All values below are estimates from a machine-learned model of what the named method would give, not calculations or measurements. Some random noise has been added.

Here the segregation energy for a single Mn interstitial located at the Ge(110)/Ta (bcc) boundary (remark: an idealized interface) is given by ML-DFT-r2SCAN as about -4.9 eV.
In this work, the bulk-to-interface segregation energy for S at a site normally held by Ge where YB2 (relaxed from COD 1510853) meets Ge(100) (remark: an idealized interface) at the ML-DFT-r2SCAN level is -4.0 eV.
The ML-DFT-r2SCAN result for the segregation energy (minimum dopant energy over interface sites minus its energy within the semiconductor) of a single Be atom replacing Si in the interfacial region of K/SiGe(110) (remark: an idealized interface) is -1.4 eV.
Turning to an interstitial F atom at the buried interface of Pb-covered Si(111) (remark: an idealized interface), the ML-DFT-r2SCAN segregation energy (dopant energy at the best interface site minus that inside the semiconductor) amounts to about -2.52 eV.
Modelling an extra Mn atom between lattice sites where W meets Si(100) (remark: an idealized interface) with ML-DFT-r2SCAN, one finds that the segregation energy (dopant energy at the best interface site minus that inside the semiconductor) is -2.4 eV.
Method: ML-DFT-r2SCAN; property: segregation energy per atom (most stable interface position minus a position inside the semiconductor); structure: the Er5Si3/Si(100) heterointerface hosting Se on the Si sublattice (remark: an idealized interface); value: about -2.5 eV.
Result for an interface between Au3Cu (relaxed from COD 1510492) and Si(100) containing the Na_i defect (remark: an idealized interface), ML-DFT-r2SCAN level, energy of segregation (dopant at the optimal interface site minus dopant in the semiconductor): -2.4 eV.
